Estimates, from a fitted model

For each compound: ML-estimated specific resistance [μΩ cm]; ML-estimated volume per atom V₀ [Å³/atom]
HfNiAs = 193, 14.97
Al0.75Ga0.25 = 5.7, 17.02
Mn2SC = 175, 11.73
TaGa5Fe = 57, 15.50
SmCo3Te (space group Pm-3m) = 154, 16.49
ZrMo2GeC (space group No. 63) = 58, 14.52
Ho0.02Yb0.98 = 29.8, 41.2
CrPdSi (space group No. 194) = 202, 13.98
PrCrB4 = 105, 10.58
SrSn3 = 64, 28.2
Mo0.95Ta0.05 = 6.8, 15.58
Ce23Ni7Cd4 = 171, 27.8
TlGaAu = 21.1, 21.6
EuFeNiAs2 = 169, 18.02
ZrRh2 = 78, 16.00
ZrRhGe = 125, 16.50
AlGePd = 28.7, 16.45
GdAl1.3Si0.7 = 73, 20.1
Co1.25Ge0.94Ru0.06 = 107, 12.59
CePtIn1.98Zn2.02 = 37.2, 20.6
V2InN = 69, 13.03
Ta3Al2N = 101, 14.29
NaCo2Se2 = 263, 18.60
Ba2Sb2As = 167, 34.7
SrB2 = 40.3, 14.99
PrRu2O2C = 139, 13.36
MgIr = 7.9, 15.03
CeGePt3 = 106, 18.47
Ni3Zn4 = 11.3, 12.73
NdMo2Si2Ge (space group No. 123) = 90, 17.62
AlCoO = 42.4, 10.70
YbCo2Pb = 57, 17.23